Dy₂OTe₂ (P2₁/c, No. 14) by ML-r2SCAN (remark: without LO-TO splitting) => ω_max(Γ) 464 cm⁻¹
Mg20Al2In4B6Sb3 (Cmmm) by ML-r2SCAN => estimated band gap E_g 0.00 eV